Estimated by a model fitted to DFT

Task: estimate the surrogate r²SCAN+rVV10 result for Pnma SrSnO3(101) on R-3m NaErS2(10-14).
Answer: ideal work of separation 1.74 J/m^2

Q: What does surrogate r²SCAN+rVV10 give for P-3m1 MgBe<sub>2</sub>N<sub>2</sub>(0001) with a P6<sub>3</sub>/mcm Hf<sub>5</sub>Si<sub>3</sub>(0001) overlayer (remark: this method failed a lab check: work of separation)?
A: The ideal work of separation is 1.74 J/m^2.

Task: estimate the surrogate r²SCAN+rVV10 result for Pnnm RuSb<sub>2</sub>(010) with a P3<sub>1</sub>21 IrGe<sub>4</sub>(10-11) overlayer (remark: this method failed a lab check: work of separation).
Answer: ideal work of separation 1.72 J/m^2

Task: estimate the surrogate r²SCAN+rVV10 result for F-43m BeS(110) with a Pnma Sr<sub>3</sub>SiO(010) overlayer.
Answer: ideal work of separation 0.97 J/m^2